Estimated by a model fitted to DFT

SiC (F-43m), Hf migration by the interstitial mechanism, 3C, charge +2 / estimated r²SCAN / migration barrier 1.96 eV
diamond (C), Cl_C–Se_C / estimated HSE (remark: shallow levels aren't counted) / (2+/1+) thermodynamic transition level above the valence band edge 1.58 eV